Estimated by a model fitted to DFT

ML-r²SCAN+rVV10 gives the SrSn(111)/CaF<sub>2</sub>(111) interface (remark: this method failed a lab check: work of separation) a work of separation of 0.4 J/m².
ML-r²SCAN+rVV10 gives the Ta<sub>2</sub>N(10-10)/Nb<sub>5</sub>B<sub>6</sub>(010) interface a work of separation of 4.3 J/m².
ML-r²SCAN+rVV10 gives Fm-3m GdSb(100) on I41/amd Mo2N(101) a work of separation of 3 J/m².
ML-r²SCAN+rVV10 predicts that the MgH<sub>2</sub>(101)/GeS(100) interface has a work of separation of 0.4 J/m².